Surrogate-model predictions

I4/mmm WSi2(001) on P63/mmc MnTe(10-12)
functional: ML-r2SCAN+rVV10
remark: this method failed a lab check: work of separation
work of separation: 1.27 J/m²

TmTl (110) on top of NiB (111)
functional: ML-r2SCAN+rVV10
work of separation: 2.83 J/m²

Co2MnGe (100) on top of LaCu2 (10-11)
functional: ML-r2SCAN+rVV10
work of separation: 3.31 J/m²

Pm-3m TaIr3(110) on Cmcm ScGe(001)
functional: ML-r2SCAN+rVV10
work of separation: 4.47 J/m²

tetragonal GeO2 (110) on top of Lu2Si2O7 (110)
functional: ML-r2SCAN+rVV10
work of separation: 0.94 J/m²

R-3m Sb(0001) on Fm-3m MgS(100)
functional: ML-r2SCAN+rVV10
remark: this method failed a lab check: work of separation
work of separation: 0.33 J/m²

ScAuSn (110) on top of RbO (011)
functional: ML-r2SCAN+rVV10
work of separation: 0.56 J/m²

YCo5 (10-10) on top of MgBr2 (0001)
functional: ML-r2SCAN+rVV10
remark: this method failed a lab check: work of separation
work of separation: 0.41 J/m²

R-3 ZnTiO3(10-14) on P21/m ZrS3(001)
functional: ML-r2SCAN+rVV10
work of separation: 0.33 J/m²

C2/c Pd5B2(201) on Pbcn V2C(010)
functional: ML-r2SCAN+rVV10
work of separation: 3.9 J/m²

Fddd TiSi2(001) on P-3m1 CaCd2Sb2(0001)
functional: ML-r2SCAN+rVV10
remark: this method failed a lab check: work of separation
work of separation: 1.51 J/m²

BaMoO3 (111) on top of Zn (0001)
functional: ML-r2SCAN+rVV10
work of separation: 1.96 J/m²

Ra (110) on top of Y3GaO6 (110)
functional: ML-r2SCAN+rVV10
remark: this method failed a lab check: work of separation
work of separation: 0.84 J/m²

Pnma Pd3B(110) on R-3m HgIn(01-12)
functional: ML-r2SCAN+rVV10
work of separation: 2.23 J/m²

I4/mcm Ta2Ni(110) on P6322 Ni3N(10-11)
functional: ML-r2SCAN+rVV10
work of separation: 5.52 J/m²

TmAu (111) on top of Hf (10-11)
functional: ML-r2SCAN+rVV10
work of separation: 2.99 J/m²